Estimates, from a fitted model

For each compound: ML-estimated Debye temperature [kelvin]; ML-estimated bulk modulus [GPa]; ML-estimated Young's modulus [GPa]
Co12Ru 437, 185, 220
ZrVTiGaHf 287, 118, 147
Mo0.3Nb0.7Te2 [R3m] 181, 44.1, 60
Tb2TeS0.02O1.98 278, 90, 105
Hf0.47Ta0.53 157, 134, 96
EuSi3Au 319, 94, 124
Sr3B2In2 249, 43.8, 64
Ti3La2Si4 436, 101, 170
Pt2PbZr 160, 154, 88
Nb0.92Hf0.08 250, 168, 86
Sr2CuTe0.09W0.91O6 362, 140, 150
InGa6Te10 188, 30.8, 40.7
IrMo6Ni6 457, 259, 311
FeRbP [No. 129] 236, 27.6, 45.5
Cu4TlAl3NbY6 295, 78, 102
BErCu 329, 116, 144
Sc0.98Mn0.02 349, 58, 76
Al2Se5 217, 21.7, 37.5
LaNiB2 436, 133, 173
PH4As4O6Cl 236, 20.9, 27.0
AuAs 161, 63, 54
SmLa3 147, 29.9, 41.2
Zr0.7Hf0.3N0.935 [No. 225] 507, 237, 391
AlRu2C 473, 251, 299